Estimated by a model fitted to DFT

Q: What does estimated r²SCAN+rVV10 give for orthorhombic CaAg(001)/ε-GaSe(0001) (remark: this method failed a lab check: work of separation)?
A: The ideal work of separation is 0.67 J/m2.

Q: What does estimated r²SCAN+rVV10 give for monoclinic ZrTe₃(001)/tetragonal Nb₄O₅(100)?
A: The ideal work of separation is 1.71 J/m2.

Q: What does estimated r²SCAN+rVV10 give for hexagonal Ti(10-10)/wurtzite-stannite Cu₂MgSiS₄(010) (remark: this method failed a lab check: work of separation)?
A: The ideal work of separation is 2.4 J/m2.

Task: estimate the estimated r²SCAN+rVV10 result for face-centered cubic Rh(110)/rhombohedral LaAlO₃(11-20) (remark: this method failed a lab check: work of separation).
Answer: ideal work of separation 1.8 J/m2

Q: What does estimated r²SCAN+rVV10 give for tetragonal Pt₂Si(101)/orthorhombic HfSi₂(021)?
A: The ideal work of separation is 2.5 J/m2.

Q: What does estimated r²SCAN+rVV10 give for tetragonal Ba₂CaWO₆(101)/rhombohedral B₆P(0001)?
A: The ideal work of separation is 2.4 J/m2.

Task: estimate the estimated r²SCAN+rVV10 result for cubic InAs(100)/cubic RbF(100).
Answer: ideal work of separation 0.37 J/m2

Q: What does estimated r²SCAN+rVV10 give for tetragonal Ti₅Si₄(100)/hexagonal YSF(0001) (remark: this method failed a lab check: work of separation)?
A: The ideal work of separation is 1.33 J/m2.